ML-r2SCAN+U predicts that Cu3FeRh4O9 (space group Pnnm) has an estimated band gap of 0.90 eV.
ML-r2SCAN+rVV10 with HSE06 band edges gives F on S's site in La3SbS6 (space group Cmc21) (in the growth that favours it most) (remark: further charges may be stable) a formation energy with Fermi level in mid gap of 0.89 eV.
ML-r2SCAN+rVV10 with HSE06 band edges predicts that TiN(001) on YVO4(110) (zircon structure) has an electron barrier of 0.21 eV.
ML-r2SCAN meta-GGA predicts that the (11-4) face of Li2CaMgAl2N4 (space group P2_1) has an ionization energy of 3.53 eV.
ML-r2SCAN meta-GGA predicts that Sc2CuAg3 (space group P4mm) has a plasma frequency of 3.93 eV.
ML-r2SCAN+rVV10 gives Sr3Li3Cu4As3Se2S12 (space group C2/c) a shear modulus of 21.0 GPa.
ML-r2SCAN+rVV10 predicts that the 1L-Sb2Te3/VSe2 interface has a unrelaxed work of separation of 0.29 J/m².
ML-r2SCAN meta-GGA gives strontium metaniobate (space group Pnma) a mean electron effective mass of 1.43 m_e.